## glassy Se0.47As0.34Si0.19
ML-r²SCAN with HSE06's shift results
remark: a learned potential made the glass; this method failed a lab check
predicted optical band gap E_g from the Tauc plot: 1.76 eV

## amorphous Fe87Zn13 oxide
ML-r²SCAN with HSE06's shift results
remark: a learned potential made the glass; this method failed a lab check
predicted optical band gap E_g from the Tauc plot: 3.72 eV

## amorphous Zr43La33Si24 oxide
ML-r²SCAN with HSE06's shift results
remark: a learned potential made the glass; this method failed a lab check
predicted optical band gap E_g from the Tauc plot: 5.46 eV

## amorphous Sb24Ag76
ML-r²SCAN with HSE06's shift results
remark: a learned potential made the glass; this method failed a lab check
predicted optical band gap E_g from the Tauc plot: 1.65 eV